ML-r2SCAN+rVV10 gives Br₆LaNaSn (space group P-31c) an estimated lowest direct bandgap of 3.17 eV.